Surrogate-model predictions for materials that may not exist (not simulated directly).

| Formula | Space group | Case | Theory | Remark | Acceptor ionization energy (0/−1) [eV] |
|---|---|---|---|---|---|
| Ca3ZrSc6OF26 | P-1 | interstitial F | ML-HSE | further charges may be stable | 1.7 |
| Sr3WN4 | Pmn21 | Nb on W's site | ML-DD-RSH-CAM | further charges may be stable | 1.3 |